Surrogate-model predictions

estimated HSE06 gives the Ca-on-Ga substitution adjacent to a single C atom replacing Ga in wurtzite GaN a binding energy (positive if they attract) (C_Ga(+1) + Ca_Ga(0) → C_Ga–Ca_Ga(+1)) of 1.52 eV.
estimated HSE06 gives a F_O substitution next to a tin atom occupying an aluminum site in alpha-Al2O3 (space group R-3c) a binding energy (positive if they attract) (F_O(-1) + Sn_Al(-1) + 2 e⁻ → F_O–Sn_Al(-4)) of 2.16 eV.
estimated HSE06 gives a nearest-neighbor pair of substitutional N on the Si sublattice and Cl on the C site in 4H-SiC a binding energy for E_F pinned at the valence band's top of -0.18 eV.
ML-estimated HSE06 predicts that a complex of Ca occupying one Hf site and substitutional C on the Hf site at nearest-neighbour separation in monoclinic HfO2 has a binding energy of the pair in charge state -2 of 0.84 eV.
ML-HSE06 gives the H_i-K_i pair in hexagonal BN a neutral binding energy of 4.72 eV.
estimated HSE06 gives the Se_O-K_i complex in α-quartz SiO2 an energy lowering upon pairing, Se_O(0) + K_i(-1) → Se_O–K_i(-1) of 0.97 eV.
surrogate HSE06 gives a complex of a C_In substitution and a carbon atom occupying an oxygen site in bixbyite In2O3 a binding energy of the +5 complex of 1.97 eV.
surrogate HSE06 predicts that the first-neighbour pair formed by the Bi_Si substitutional defect and Pd substituting for Si in diamond cubic Si (space group Fd-3m) has a charge-conserving binding energy for Bi_Si(0) + Pd_Si(-1) → Bi_Si–Pd_Si(-1) of 0.79 eV.
estimated HSE06 gives the 1NN complex of Re on the Ga sublattice with the C-on-Ga substitution in zinc-blende GaAs (space group F-43m) a stabilization energy of the pair in C_Ga(+1) + Re_Ga(0) → C_Ga–Re_Ga(+1) of 0.19 eV.